Surrogate-model predictions

Compound & Method & Work of separation [J/m²] \\
\hline
fcc Al(111)/hexagonal Dy(0001) interface & ML-estimated r2SCAN+rVV10 & 2.54 \\
tetragonal CuAl$_{2}$(101)/hexagonal Cr$_{2}$AlC(0001) interface & ML-estimated r2SCAN+rVV10 & 4.08 \\
ε-GaSe(0001)/hexagonal CaAgAs(10$\bar{1}$0) interface & ML-estimated r2SCAN+rVV10 & 0.44 \\
cubic ScAl$_{3}$(111)/orthorhombic V$_{2}$B$_{3}$(010) interface & ML-estimated r2SCAN+rVV10 & 3.8 \\
trigonal ThCu$_{2}$P$_{2}$(0001)/4H SiC(0001)B interface & ML-estimated r2SCAN+rVV10 & 1.78 \\
F-43m CdSe(110) on R-3m CuAlO2(01-12) & ML-estimated r2SCAN+rVV10 & 0.72 \\
fluorite-type NiSi$_{2}$(111)/hexagonal Hf$_{2}$S(0001) interface & ML-estimated r2SCAN+rVV10 & 3.73 \\
F-43m GaAs(100) on I-42m Cu2CdGeSe4(001) & ML-estimated r2SCAN+rVV10 & 1.15 \\